A machine-learned model estimated all of the following values to approximate the stated functional; they are not calculations or measurements. Some random noise has been added.

With ML-HSE, the pair binding energy (positive means attraction) for neutral defects for Al on Si's site next to Sb on Si's site in zinc-blende SiGe (F-43m, an ordered alloy) is 1.6 eV.
The ML-HSE value of the interstitial binding energy (relative to the existing neutral cluster and a distant neutral interstitial, positive if bound) for one tungsten atom in an interstitial position attached to the dopant-decorated vacancy Al2V in Ge is about 2.8 eV.
The ML-HSE result for the binding energy (positive if they attract) (between neutral defects) of substitutional hafnium adjacent to a zirconium interstitial defect in α-germanium is 1.4 eV.
In this work, the capture energy (drop in energy on adding one neutral interstitial to the neutral cluster) for diamond cubic silicon containing hydrogen at an interstitial site attached to the Ge4V complex at the ML-HSE level is 1.99 eV.
In the ML-HSE description of the complex formed by a Nb interstitial defect and an Al interstitial defect in diamond cubic Si (Fd-3m, No. 227), the binding energy of the complex (positive means attraction) for neutral pair from neutral constituents is 0.9 eV.
Question: For a defect pair of a Zn interstitial and substitutional Cu in germanium, what is the binding energy (positive if they attract) (between neutral defects) in ML-HSE? Answer: 2.5 eV.
What does ML-HSE give for the trapping energy (energy released when the neutral cluster binds one more neutral interstitial) of an interstitial chromium atom bound to the dopant-decorated vacancy SiV in diamond-cubic Ge (Fd-3m)? 3.90 eV.
In the ML-HSE description of diamond-cubic germanium containing titanium at an interstitial site attached to the dopant-decorated vacancy B3V (remark: all defects neutral), the interstitial trapping energy is 4.7 eV.
Question: For silicon-site antimony complexed with germanium-site sulfur in zinc-blende SiGe (an ordered alloy), what is the E$_{bind}$ (neutral pair from neutral constituents, positive if bound) in ML-HSE? Answer: 1.4 eV.
As for the chromium–tantalum complex (Cr_i–Ta_i) in α-germanium, the pairing energy (positive means attraction) for neutral defects with ML-HSE comes out at about 2.0 eV.
[ML-HSE] The total binding energy (energy released on assembling the neutral cluster from isolated neutral defects) for a complex of one vacancy and two B and two Al on adjoining lattice sites in Ge is 0.8 eV.
For the binding energy of the added interstitial of the defect in diamond cubic Si made by adding one gold atom in an interstitial position to a single N3V defect (remark: all defects neutral), ML-HSE yields 3.5 eV.
For the interstitial-to-cluster binding energy of the Ti_i defect attached to a monovacancy with two As substituted in its first shell in silicon-I (remark: all defects neutral), ML-HSE yields 2.4 eV.
For reference, the ML-HSE cluster binding energy (isolated neutral vacancy and dopants minus the neutral cluster) for the Bi2B2V cluster in Ge (germanium) is 3.6 eV.
The ML-HSE neutral-interstitial binding energy for the defect in diamond-cubic germanium made by adding interstitial carbon to a cluster of two N substituted next to a vacancy is about 3.4 eV.
